Surrogate-model predictions

Calculations on P63mc InN(0001)B on R-3m KDyS2(0001) with ML-predicted r2SCAN+rVV10 yield an ideal work of separation (W<sub>sep</sub>) of 0.6 J m⁻².
With ML-predicted r2SCAN+rVV10, we obtain for Cmcm HfTe<sub>5</sub>(010) on R-3m Pt<sub>3</sub>Te<sub>4</sub>(0001) an ideal work of separation (W<sub>sep</sub>) of 0.29 J m⁻².
Calculations on Pnma Co<sub>2</sub>Si(101) on P-3m1 Ac<sub>2</sub>O<sub>3</sub>(0001) with ML-predicted r2SCAN+rVV10 (remark: this method failed a lab check: work of separation) yield an ideal work of separation (W<sub>sep</sub>) of 1.74 J m⁻².
With ML-predicted r2SCAN+rVV10, we obtain for Pnnm Pd<sub>2</sub>B(110) on I4<sub>1</sub>/amd TbAsO<sub>4</sub>(100) (remark: this method failed a lab check: work of separation) an ideal work of separation (W<sub>sep</sub>) of 0.83 J m⁻².
With ML-predicted r2SCAN+rVV10, we obtain for I4<sub>1</sub>/amd TaBO<sub>4</sub>(110) on Pm-3m SrTiO<sub>3</sub>(100) an ideal work of separation (W<sub>sep</sub>) of 1.43 J m⁻².
Calculations on P21/c MoO2(010) on P-3m1 SrMg2Sb2(0001) with ML-predicted r2SCAN+rVV10 (remark: this method failed a lab check: work of separation) yield an ideal work of separation (W<sub>sep</sub>) of 1.12 J m⁻².
With ML-predicted r2SCAN+rVV10, we obtain for Fm-3m PaAs(100) on Pnma SrNbO<sub>3</sub>(010) an ideal work of separation (W<sub>sep</sub>) of 2.34 J m⁻².
Calculations on Pm-3m Ni<sub>3</sub>Si(100) on P6<sub>4</sub>22 TaSi<sub>2</sub>(10-10) with ML-predicted r2SCAN+rVV10 yield an ideal work of separation (W<sub>sep</sub>) of 4.8 J m⁻².
With ML-predicted r2SCAN+rVV10, we obtain for P21/c Co2Al9(001) on Fm-3m CoO(100) (remark: this method failed a lab check: work of separation) an ideal work of separation (W<sub>sep</sub>) of 1.55 J m⁻².
With ML-predicted r2SCAN+rVV10, we obtain for Fm-3m Cu(110) on I-42d CuGaS<sub>2</sub>(110) (remark: this method failed a lab check: work of separation) an ideal work of separation (W<sub>sep</sub>) of 1.47 J m⁻².
Calculations on Pm-3m MgAu(110) on Fd-3m PrPt<sub>2</sub>(110) with ML-predicted r2SCAN+rVV10 yield an ideal work of separation (W<sub>sep</sub>) of 2.46 J m⁻².
With ML-predicted r2SCAN+rVV10, we obtain for I4/mmm In(101) on Fm-3m CrN(100) (remark: this method failed a lab check: work of separation) an ideal work of separation (W<sub>sep</sub>) of 0.82 J m⁻².
Calculations on I4<sub>1</sub>md TaAs(001) on I-42m Cu<sub>2</sub>CdGeTe<sub>4</sub>(110) with ML-predicted r2SCAN+rVV10 (remark: this method failed a lab check: work of separation) yield an ideal work of separation (W<sub>sep</sub>) of 2.75 J m⁻².
Calculations on Im-3m Li(100) on Fm-3m SrS(100) with ML-predicted r2SCAN+rVV10 (remark: this method failed a lab check: work of separation) yield an ideal work of separation (W<sub>sep</sub>) of 0.54 J m⁻².
With ML-predicted r2SCAN+rVV10, we obtain for Pm-3m SrMg(110) on Pm-3m LaSn<sub>3</sub>(110) an ideal work of separation (W<sub>sep</sub>) of 1.52 J m⁻².
Calculations on Pmmn Ag<sub>3</sub>Sn(100) on Pnma PtSi(100) with ML-predicted r2SCAN+rVV10 yield an ideal work of separation (W<sub>sep</sub>) of 2.21 J m⁻².